{"compound": "Ba2Mg4MnS8", "space_group": "P2/m", "method": "ML-r2SCAN and r2SCAN+rVV10", "high-frequency relative permittivity": 6.71}
{"compound": "monoclinic NaLi4Nb5Ag6W3O27", "space_group": "Pm", "method": "ML-r2SCANh", "high-frequency relative permittivity": 4.97}
{"compound": "monoclinic C16H12FeO2Se", "space_group": "C2", "method": "ML-HSE06 hybrid DFT", "high-frequency relative permittivity": 3.16}
{"compound": "monoclinic La2V3B3O12", "space_group": "P21/c", "method": "ML-HSE06 hybrid DFT", "high-frequency relative permittivity": 4.07}
{"compound": "monoclinic GdSn2TaV8O28", "space_group": "Pc", "method": "ML-HSE06 hybrid DFT", "high-frequency relative permittivity": 3.47}
{"compound": "monoclinic BaGa2Cl8", "space_group": "P2/c", "method": "ML-r2SCAN+rVV10 and HSE06", "high-frequency relative permittivity": 2.74}
{"compound": "monoclinic ordered Na1.5Li0.5Mg2InP3O12", "space_group": "C2", "method": "ML-r2SCAN meta-GGA", "high-frequency relative permittivity": 2.71}
{"compound": "monoclinic SrZnPoO5", "space_group": "C2/c", "method": "ML-r2SCAN meta-GGA", "clamped-ion permittivity ε∞ computed with the r2SCAN functional": 4.61}
{"compound": "Na6MnCl8", "space_group": "Fm-3m", "method": "ML-HSE06 hybrid DFT", "high-frequency relative permittivity": 2.47}
{"compound": "orthorhombic ordered Sr0.5Ca0.5Ga2N2", "space_group": "Fdd2", "method": "ML-r2SCAN meta-GGA", "clamped-ion permittivity ε∞ computed with the r2SCAN functional": 6.85}
{"compound": "tetragonal Ag2HgI4", "space_group": "P-42m", "method": "ML-r2SCAN and r2SCAN+rVV10", "high-frequency relative permittivity": 5.23}
{"compound": "triclinic Cs6Y2InMoP7O28", "space_group": "P-1", "method": "ML-HSE06 hybrid DFT", "high-frequency relative permittivity": 2.64}
{"compound": "tetragonal NbAl6AuO12", "space_group": "P4/mmm", "method": "ML-r2SCAN and HSE06", "high-frequency relative permittivity": 3.83}
{"compound": "monoclinic K2Mg3Te4", "space_group": "Cm", "method": "ML-r2SCAN meta-GGA", "high-frequency relative permittivity": 4.54}
{"compound": "monoclinic SrMnSi2O6", "space_group": "C2/c", "method": "ML-HSE06 hybrid DFT", "high-frequency relative permittivity": 2.92}
{"compound": "SrTh2B2O8", "space_group": "R-3m", "method": "ML-HSE06 hybrid DFT", "high-frequency relative permittivity": 3.96}